Surrogate-model predictions

α2-Ti3Al(20-21)/rhombohedral CaSnF6(01-12) by ML-r2SCAN+rVV10 (remark: this method failed a lab check: work of separation) → ideal work of separation 2.58 J m⁻²
tetragonal TiAl(001)/hexagonal Dy(10-10) by ML-r2SCAN+rVV10 → ideal work of separation 2.94 J m⁻²